# Properties predicted by machine learning for possibly hypothetical materials (not first-principles results)

Within ML-r²SCAN+rVV10, AgIn5Se8(001)/KPrO2(10-14) (remark: this method failed a lab check) is found to have an ideal work of separation (W_sep) of 0.53 J/m^2.
Cu2ZnSiTe4(001)/ScPdSb(110) was studied in ML-r²SCAN+rVV10 (remark: this method failed a lab check), where its ideal work of separation (W_sep) equals 1.12 J/m^2.
Within ML-r²SCAN+rVV10, Ge2Sb2Te5(0001)/Ni3C(10-14) (remark: this method failed a lab check) is found to have an ideal work of separation (W_sep) of 2.26 J/m^2.
ZnGeN2(010)/CsPbCl3(110) was studied in ML-r²SCAN+rVV10 (remark: this method failed a lab check), where its ideal work of separation (W_sep) equals 0.71 J/m^2.
ZnFe2O4(110)/MgAl2O4(100) was studied in ML-r²SCAN+rVV10 (remark: this method failed a lab check), where its ideal work of separation (W_sep) equals 4.52 J/m^2.
CsBr(110)/LaOF(101) was studied in ML-r²SCAN+rVV10 (remark: this method failed a lab check), where its ideal work of separation (W_sep) equals 0.41 J/m^2.
Within ML-r²SCAN+rVV10, MnPt(110)/GaAs(110) (remark: this method failed a lab check) is found to have an ideal work of separation (W_sep) of 2.01 J/m^2.
Al(110)/Li2CN2(101) was studied in ML-r²SCAN+rVV10 (remark: this method failed a lab check), where its ideal work of separation (W_sep) equals 0.48 J/m^2.
Within ML-r²SCAN+rVV10, cubic C(111)/hexagonal MoTe2(0001) (remark: this method failed a lab check) is found to have an ideal work of separation (W_sep) of 0.92 J/m^2.
Within ML-r²SCAN+rVV10, LiF(100)/SbI3(0001) (remark: this method failed a lab check) is found to have an ideal work of separation (W_sep) of 0.21 J/m^2.
Within ML-r²SCAN+rVV10, I-42d CuAlSe2(103) on I4/mmm K2HgO2(001) (remark: this method failed a lab check) is found to have an ideal work of separation (W_sep) of 0.16 J/m^2.
Na(100)/GaSb(100) was studied in ML-r²SCAN+rVV10 (remark: this method failed a lab check), where its ideal work of separation (W_sep) equals 1.16 J/m^2.
W2C(111)/rhombohedral MoS2(0001) was studied in ML-r²SCAN+rVV10 (remark: this method failed a lab check), where its ideal work of separation (W_sep) equals 1.68 J/m^2.
Pt2Te3(0001)/Pd(111) was studied in ML-r²SCAN+rVV10 (remark: this method failed a lab check), where its ideal work of separation (W_sep) equals 1.97 J/m^2.
Pnnm In4Te3(100) on Pnma Sb2Se3(100) was studied in ML-r²SCAN+rVV10 (remark: this method failed a lab check), where its ideal work of separation (W_sep) equals 0.32 J/m^2.
Within ML-r²SCAN+rVV10, Fm-3m Xe(111) on Fm-3m LaN(100) (remark: this method failed a lab check) is found to have an ideal work of separation (W_sep) of 0.18 J/m^2.
RbTmO2(10-14)/trigonal SiO2(10-11), lattice match 3 was studied in ML-r²SCAN+rVV10 (remark: this method failed a lab check), where its ideal work of separation (W_sep) equals 1.94 J/m^2.
Within ML-r²SCAN+rVV10, I-42d CuInSe2(101) on P63/mmc InSe(0001) (remark: this method failed a lab check) is found to have an ideal work of separation (W_sep) of 0.19 J/m^2.
Within ML-r²SCAN+rVV10, Pm-3m RbCaF3(110) on P41212 TeO2(101) (remark: this method failed a lab check) is found to have an ideal work of separation (W_sep) of 0.66 J/m^2.
Within ML-r²SCAN+rVV10, ZrSiSe(001)/GdTaO4(11-1) (remark: this method failed a lab check) is found to have an ideal work of separation (W_sep) of 0.48 J/m^2.
P4/nmm SnO(001) on I4/mcm Fe2B(101) was studied in ML-r²SCAN+rVV10 (remark: this method failed a lab check), where its ideal work of separation (W_sep) equals 1.44 J/m^2.
Within ML-r²SCAN+rVV10, BeTe(110)/BP(111)B (remark: this method failed a lab check) is found to have an ideal work of separation (W_sep) of 0.95 J/m^2.
Within ML-r²SCAN+rVV10, Zn(0001)/AlTi4N3(0001) (remark: this method failed a lab check) is found to have an ideal work of separation (W_sep) of 3.47 J/m^2.
CaGa2As2(10-14)/B6As(10-11) was studied in ML-r²SCAN+rVV10 (remark: this method failed a lab check), where its ideal work of separation (W_sep) equals 1.72 J/m^2.